# Estimates from a network trained on simulations for known or invented materials

Ca2MgUN4 [I4/mmm] was studied in ML-r2SCAN shifted to the HSE06 gap, where its predicted absorption onset relative to the band gap equals 0.417 eV. Within ML-r2SCAN+rVV10 shifted to the HSE06 gap, BaLaAgTeS2 [Pnma] is found to have a predicted absorption onset relative to the band gap of 0.588 eV. Within ML-r2SCAN+rVV10 shifted to the HSE06 gap, monoclinic RbLiCuBr6 [#8] is found to have a predicted absorption onset relative to the band gap of 0.068 eV. triclinic KNa11Al4F24 [#1] was studied in ML-r2SCAN shifted to the HSE06 gap, where its predicted absorption onset relative to the band gap equals 0.256 eV. Mn3I5Br [Cmmm] was studied in ML-r2SCAN+U+rVV10 shifted to the HSE06 gap, where its predicted absorption onset relative to the band gap equals 0.696 eV. tetragonal CoTiNbO6 [#102] was studied in ML-r2SCAN+U shifted to the HSE06 gap, where its predicted absorption onset relative to the band gap equals 0.477 eV. Within ML-r2SCAN shifted to the HSE06 gap, monoclinic LiBa2AlO4 [#11] is found to have a predicted absorption onset relative to the band gap of 0.444 eV. AlSF [Pmn21] was studied in ML-r2SCAN+rVV10 shifted to the HSE06 gap, where its predicted absorption onset relative to the band gap equals 0.412 eV. Rb2Na7La3Hf6B2N16 [P1] was studied in ML-r2SCAN shifted to the HSE06 gap, where its predicted absorption onset relative to the band gap equals 0.530 eV. monoclinic LuTiO3 [#9] was studied in ML-r2SCAN+U shifted to the HSE06 gap, where its predicted absorption onset relative to the band gap equals 0.094 eV. Within ML-r2SCAN+rVV10 shifted to the HSE06 gap, GaNbMoO7 [R3] is found to have a predicted absorption onset relative to the band gap of 0.140 eV. orthorhombic Ag2MnTiSe4 [#31] was studied in ML-r2SCAN+rVV10 shifted to the HSE06 gap, where its predicted absorption onset relative to the band gap equals 0.163 eV. Within ML-r2SCAN+U shifted to the HSE06 gap, tetragonal CdMgFeF6 [#102] is found to have a predicted absorption onset relative to the band gap of 2.519 eV. rhombohedral PaHTeSe [#160] was studied in ML-r2SCAN+rVV10 shifted to the HSE06 gap, where its predicted absorption onset relative to the band gap equals 0.250 eV. Within ML-r2SCAN+rVV10 shifted to the HSE06 gap, tetragonal ordered AlSb0.5P0.5 [#122] is found to have a predicted absorption onset relative to the band gap of 0.902 eV. monoclinic CuGeN3H6Cl3 [#15] was studied in ML-r2SCAN+rVV10 shifted to the HSE06 gap, where its predicted absorption onset relative to the band gap equals 0.104 eV.